Estimates, from a fitted model

Columns: ML-estimated Debye temperature [K]; ML-estimated thermal conductivity [W/(cm K)]; ML-estimated hardness [GPa]
ZrIn2Pd10Pt3, 265 0.334 3.26
Eu0.95Fe0.8Co3.2Sb12 (Im-3), 269 0.0189 4.59
BaCo2Sb2, 247 0.108 3.77
ZrZn1.89Co0.11, 348 0.143 6.9
Al2CoW3, 385 0.195 10.3
Ca3.6Er0.4Bi3, 185 0.0087 1.66
SrGa0.3Al0.7Ge, 278 0.110 3.67
Er2Ca2Ru, 196 0.279 1.44
BaSb3, 172 0.0138 1.96
Cr2AuN, 369 0.129 6.6
K6ZnAgP3, 220 0.0101 1.45
Ca4Ce3Si6, 321 0.0232 4.84
ScPd1.25Ge0.94Si0.06, 347 0.0372 6.8
C5Ni2, 652 0.347 20.2
Nd2TmCdAgGe3, 271 0.108 3.83
EuPd2Bi2, 141 0.132 2.09